{"formula": "Sc2Mg3Ir3B4", "sg": "#166", "xc": "ML-DFT (r2SCAN)", "C33 [GPa]": 250}
{"formula": "Mn9Si5", "sg": "R32", "xc": "ML-DFT (r2SCAN)", "C33 [GPa]": 257}
{"formula": "Zr2HfC3", "sg": "#164", "xc": "ML-DFT (r2SCAN)", "C33 [GPa]": 475}
{"formula": "Cu2MnHf3Se8", "sg": "R-3m", "xc": "ML-DFT (r2SCAN)", "C33 [GPa]": 119}
{"formula": "Sr2ScTiO6", "sg": "#14", "xc": "ML-DFT (r2SCAN)", "C33 [GPa]": 243}
{"formula": "Zr6IrGe2", "sg": "#189", "xc": "ML-DFT (r2SCAN)", "C33 [GPa]": 165}
{"formula": "Sr2Au3Zn4Ga", "sg": "#115", "xc": "ML-DFT (r2SCAN)", "C33 [GPa]": 96}
{"formula": "Sr2ZnGa", "sg": "#123", "xc": "ML-DFT (r2SCAN)", "C33 [GPa]": 53}